Q: What does ML-r²SCAN on a learned potential's paths give for O diffusion via vacancies in Ti₂HgO (P3̄m1, no. 164) (path: the easiest)?
A: The E_m is 2.23 eV.

Task: estimate the ML-r2SCAN meta-GGA result for KEuMo₂O₈ (P1̄, no. 2).
Answer: optical permittivity ε_opt 3.86

Task: estimate the ML-r²SCAN+rVV10 result for amorphous Zr88Hf12 oxynitride with 60% N (remark: a learned potential made the glass).
Answer: formation energy per atom -2.45 eV/atom

Task: estimate the ML-r2SCAN meta-GGA result for Ta₅Mn (P4/mmm, no. 123).
Answer: ΔH_f 0.00 eV/atom

Task: estimate the ML-HSE06 hybrid DFT result for Si on Al's site in CdMnAl4S8 (P-4) (remark: further charges may be stable).
Answer: (1+/0) level relative to the valence band maximum 3.18 eV

Q: What does ML-r²SCAN with HSE06's shift give for amorphous (SiO₂)₀.₅₃₂(Lu₂O₃)₀.₁₅₆(HfO₂)₀.₂₀₈(TiO₂)₀.₁₀₄ (remark: a learned potential made the glass; this method failed a lab check)?
A: The predicted band gap energy by the Tauc method is 4.54 eV.

Q: What does ML-r²SCAN+rVV10 give for amorphous As₃₆Te₅Se₅₉ (at.%) (remark: a learned potential made the glass)?
A: The ρ is 4.50 g/cc.

Q: What does ML-r²SCAN+rVV10 give for hexagonal Ti(101̄0) with a cubic BN(100) overlayer (remark: this method failed a lab check)?
A: The work of separation is 5.52 J m-2.

Q: What does ML-r²SCAN+rVV10 give for Zn4MnSe5 (I-4)?
A: The hole effective mass m_p* is 0.95 m_0.

Task: estimate the ML-HSE06 hybrid DFT result for Ca₄MnF₁₀ (P2₁, no. 4).
Answer: predicted E_gap 6.34 eV

Task: estimate the ML-HSE06 hybrid DFT result for CaAg(SeO₃)₂ (C2/c, no. 15).
Answer: optical permittivity ε_opt 3.71

Q: What does ML-HSE06 hybrid DFT give for the (101) surface of InGaS3 (Pnma) (from the bulk band edges)?
A: The ionization potential (IP) is 6.89 eV.

Task: estimate the ML-HSE06 hybrid DFT result for Sc₂Pd₅Zn (P4̄2m, no. 111).
Answer: predicted E_gap 0.00 eV

Task: estimate the ML-r2SCAN meta-GGA result for Ca₃MnAs₂O₁₀ (P1̄, no. 2) (remark: without LO-TO splitting).
Answer: maximum zone-center phonon frequency (no LO-TO splitting) 873 cm^-1

Task: estimate the ML-r2SCAN meta-GGA result for amorphous (In₂O₃)₀.₆(ZnO)₀.₂₄(SiO₂)₀.₁₆ (remark: a learned potential made the glass).
Answer: static dielectric constant ε_0 14.6

Q: What does ML-r²SCAN+rVV10 give for ZnBr₂(010) (Ibam, no. 72)?
A: The ionization potential (IP) is 7.40 eV.

Task: estimate the ML-r2SCAN meta-GGA result for RbCd₂AlSe₄ (Pmn2₁, no. 31).
Answer: K_0 34.7 GPa

Task: estimate the ML-r2SCAN meta-GGA result for Nd₂Sc₄Ga₃CoAu (P3m1, no. 156).
Answer: elastic shear modulus 38.9 GPa

Task: estimate the ML-r²SCAN with HSE06 band edges result for a C self-interstitial in C₁₆H₁₄CdO₇ (P1̄, no. 2) (remark: further charges may be stable).
Answer: (1+/0) level relative to the valence band maximum 1.60 eV

Q: What does ML-r²SCAN+rVV10 with HSE06 band edges give for interstitial Pt in PtS2 (R-3m) (remark: further charges may be stable)?
A: The (1+/0) level relative to the valence band maximum is 0.84 eV.

Q: What does ML-r²SCAN+rVV10 with HSE06 band edges give for a cubic VIr₃(100)/orthorhombic Si₂CN₄(100) stack (remark: this method failed a lab check)?
A: The Schottky barrier to the conduction band is 3.21 eV.

Task: estimate the ML-r2SCAN meta-GGA result for La3Al5 (Cmcm).
Answer: elastic shear modulus 31.8 GPa

Task: estimate the ML-r2SCAN meta-GGA result for Fe₂ZnSn(111) (P4/mmm, no. 123).
Answer: WF 4.48 eV

Task: estimate the ML-r²SCAN+rVV10 result for VC(131) (Cmcm, no. 63).
Answer: WF 4.14 eV

Task: estimate the ML model of the study of adsorption in HSE06+D4 (starting from r²SCAN's structures) result for LaPtAs(100) (I4₁md, no. 109).
Answer: ΔE_ads of H (HSE06-D4) -0.77 eV

Q: What does ML-r²SCAN with HSE06 band edges give for PdTe2 on diamond(111) (remark: this method failed a lab check)?
A: The Schottky barrier to the conduction band is 3.89 eV.

Q: What does ML-r2SCAN meta-GGA give for CoNi₁₂Rh₃(001) (P4/mmm, no. 123)?
A: The WF is 4.61 eV.

Q: What does ML-r²SCAN+rVV10 with HSE06 band edges give for monolayer h-BN on NbS2 (remark: this method failed a lab check)?
A: The Schottky barrier to the conduction band is 3.93 eV.

Q: What does ML-r2SCAN meta-GGA give for BaSrCuAl (R3m)?
A: The K_0 is 17.2 GPa.

Q: What does ML-r2SCAN meta-GGA give for Sr₈O₇(O₂) (R3̄m, no. 166)?
A: The K_0 is 89 GPa.

Task: estimate the ML-r2SCAN meta-GGA result for amorphous SiO2/HfO2 with an oxide layer of 75% La and 25% Hg (remark: a learned potential made the glass; this method failed a lab check; the HfO2 is largely crystalline).
Answer: Vth change -0.783 V

Q: What does ML-HSEsol give for Sn₂V₂O₇ (P2₁, no. 4)?
A: The predicted E_gap is 2.05 eV.